Crystal & Space group & System & Theory & Diffusion energy barrier [eV] \\
\hline
In$_6$PdGe$_2$ & P-62m & v$_{\mathrm{In}}$ migration, path: the easiest & ML-r²SCAN on a learned potential's paths & 0.31 \\
Fe4Al & I4/m & Fe migration by the vacancy mechanism, path: the easiest & ML-r²SCAN on a learned potential's paths & 0.59 \\
gallium(II) sulfide & R-3m & Ga$_{\mathrm{i}}$ migration, ion charge: 2, path: the easiest & ML-r²SCAN+rVV10 on a learned potential's paths & 0.65 \\
Ba$_6$ScCrB$_6$O$_{18}$ & R-3 & v$_{\mathrm{Ba}}$ migration, ion charge: 2, path: the easiest & ML-r²SCAN+U on a learned potential's paths & 1.79 \\